Estimated by a model fitted to DFT

formula & functional & remark & W$_{sep}$ [J m-2] \\
\hline
Im-3m Fe(100) on Pm-3m TaIr3(111) & surrogate r²SCAN+rVV10 & - & 4.61 \\
nickel monosilicide (011) on a molybdenum monoboride (001) substrate & surrogate r²SCAN+rVV10 & - & 3.31 \\
Pnma CoB(001) on Im-3m V(110) & surrogate r²SCAN+rVV10 & - & 5.44 \\
P42/mnm TiO2(110) on Imma Zn2SnO4(100) [spinel (110)] & surrogate r²SCAN+rVV10 & - & 1.46 \\
rhenium(10$\bar{1}$1) on a monoclinic molybdenum dioxide (10$\bar{1}$) substrate & surrogate r²SCAN+rVV10 & - & 3.59 \\
TiIr$_3$(110) on a silicon carbide (110) [F$\bar{4}$3m] substrate & surrogate r²SCAN+rVV10 & this method failed a lab check: work of separation & 4.09 \\
titanium aluminide (101) on a CoSn(10$\bar{1}$0) substrate & surrogate r²SCAN+rVV10 & - & 3.1 \\
ruthenium(10$\bar{1}$0) on a Pt$_2$Si$_3$(10$\bar{1}$0) substrate & surrogate r²SCAN+rVV10 & - & 3.87 \\
P6/mmm LaGa2(0001) on P-3m1 Ni2In3(01-11) & surrogate r²SCAN+rVV10 & - & 2.02 \\
Pmmn RuB2(110) on P63/mcm Zr5Al3C(10-10) & surrogate r²SCAN+rVV10 & - & 4.1 \\
lanthanum bismuthide (100) on a praseodymium oxychloride (001) substrate & surrogate r²SCAN+rVV10 & this method failed a lab check: work of separation & 0.32 \\
FeNi$_3$(111) on a platinum(111) substrate & surrogate r²SCAN+rVV10 & - & 4.47 \\
chrome carbide (001) on a terbium nitride (100) substrate & surrogate r²SCAN+rVV10 & this method failed a lab check: work of separation & 2.86 \\
zirconium germanate (001) on a barium chloride (100) substrate & surrogate r²SCAN+rVV10 & - & 0.47 \\
bismuth(0001) on an Ag$_2$BaS$_2$(0001) substrate & surrogate r²SCAN+rVV10 & this method failed a lab check: work of separation & 0.63 \\
LaMg(110) on an aluminum diboride (10$\bar{1}$2) substrate & surrogate r²SCAN+rVV10 & - & 2.98 \\
LaCuO$_3$(01$\bar{1}$2) on a platinum(100) substrate & surrogate r²SCAN+rVV10 & - & 3.07 \\
lanthanum oxychloride (001) (matlockite type)/gold(001) interface & surrogate r²SCAN+rVV10 & this method failed a lab check: a work of adhesion's change between two substrates & 0.47 \\
cuprous oxide (111) on a calcium chromate (110) substrate & surrogate r²SCAN+rVV10 & - & 1.19 \\
Fm-3m NiSi2(111) on P63mc ZnO(0001)B & surrogate r²SCAN+rVV10 & this method failed a lab check: work of separation & 2.02 \\
scandium tantalate (11$\bar{1}$) on an yttrium nitride (100) substrate & surrogate r²SCAN+rVV10 & - & 1.42 \\
copper(111) on a bismuth(01$\bar{1}$5) substrate & surrogate r²SCAN+rVV10 & - & 1.49 \\
Ni$_3$Sn$_4$(001) on a diiridium phosphide (100) substrate & surrogate r²SCAN+rVV10 & - & 4.24 \\
fcc cobalt(110) on a Zr$_2$Ni(211) substrate & surrogate r²SCAN+rVV10 & - & 4.55 \\
trigonal lanthanum oxide (0001) on an yttrium niobate (010) substrate & surrogate r²SCAN+rVV10 & - & 1.43 \\
Ga$_2$AsP(112) [zincblende (110)] on a strontium pyroniobate (010) substrate & surrogate r²SCAN+rVV10 & - & 0.85 \\
lutetium(0001) on a cobalt monoboride (001) substrate & surrogate r²SCAN+rVV10 & - & 4.45 \\
P21/c Bi2O3(010) on I4/mmm RbAgO(110) & surrogate r²SCAN+rVV10 & - & 0.52 \\
cesium(100) on a barium calcium tungstate (110) substrate & surrogate r²SCAN+rVV10 & this method failed a lab check: work of separation & 0.72 \\
Pb(111) on Mo-ended Mo3Si(001) (A15 structure) & surrogate r²SCAN+rVV10 & this method has passed no lab check, and failed one on pairs that react & 2.13 \\
niobium carbide (001) (rock salt type)/calcium(111) interface & surrogate r²SCAN+rVV10 & this method has passed no lab check, and failed one on pairs that react & 1.88 \\
tungsten diboride (0001) on a silver pertechnetate (101) substrate & surrogate r²SCAN+rVV10 & this method failed a lab check: work of separation & 3.51 \\